Sc (0001)/VC (110) (rock salt type) interface by ML-r²SCAN+rVV10 (remark: this method failed a lab check) → W_sep 5.09 J/m²
Ba3Sb3Te4H3Se2 (02-21) surface (No. 147), from the bulk band edges by ML-HSE06 hybrid DFT → ionization energy 4.66 eV
V2Ru (110) surface (No. 139) by ML-r2SCAN meta-GGA → work function φ 4.66 eV
La3SbO7 (No. 63) by ML-r2SCAN meta-GGA → shear modulus G 72 GPa